Neither calculated nor measured, every value below is a machine-learned model's estimate of what the named method would find. Some random noise has been added.

Note on a single O vacancy in α-Al2O3 after capturing one Al atom in an interstitial position: pair binding strength (energy by which the neutral pair lies below its separate neutral constituents) with surrogate HSE06 is about 3.38 eV.
As for a single Cu atom replacing Ga next to the H interstitial in GaAs (F-43m), the pair stabilization energy (energy saved by combining two neutral defects into a neutral complex) with surrogate HSE06 comes out at 2.06 eV.
Estimated pairwise binding energy for HfO2 (P21/c) with Re at a site normally held by Hf sitting right next to N at a site normally held by O (remark: all defects neutral) (surrogate HSE06): 2.4 eV.
The surrogate HSE06 data give the binding energy for a single Ni interstitial next to an interstitial Ru atom in SnO2 (P42/mnm) (remark: all defects neutral) as -0.42 eV.
Based on surrogate HSE06, the binding energy (separated minus paired, all defects neutral) for Na occupying one B site directly beside a single P atom replacing B in BN (P63/mmc) is estimated at about 4.8 eV.
Surrogate HSE06 puts the complex binding energy (sum of the two neutral formation energies minus that of the neutral pair) for the V_O defect adjacent to the Sb-on-O substitution in hafnon, HfSiO4 at about 3.09 eV.
Based on surrogate HSE06, the pair binding energy for a complex of the Si_Al substitutional defect and Si on the N sublattice at nearest-neighbour separation in AlN (P63mc) (remark: all defects neutral) is estimated at 4.5 eV.
